A fitted model's guesses for materials that may not exist:

At the ML-r²SCAN+U level, the strontium–vanadium anti-site defect pair in orthorhombic SrV₄O₁₀ (Pmm2) (charge: 0) shows an energy to exchange two nearby atoms of 2.54 eV.
According to ML-r²SCAN with HSE06 band edges, O on N's site in Li3BN2 (P21/c) (in the growth that favours it most) (remark: further charges may be stable) has a formation energy with Fermi level in mid gap of 0.85 eV.
At the ML-HSE06 level, monoclinic BeSSe₂ (Pm) shows a predicted band gap of 1.45 eV.
At the ML-r²SCAN with HSE06 band edges level, Ba on ZnO(0001) (remark: this method failed a lab check) shows an electron barrier of -0.67 eV.